Predictions of a model fitted to DFT for possibly hypothetical materials (not calculations).

With ML-r²SCAN+D3, we obtain for GeTeS glass (atomic ratio Ge:Te:S = 22:40:38) (remark: a learned potential made the glass) a formation energy of -0.10 eV/atom.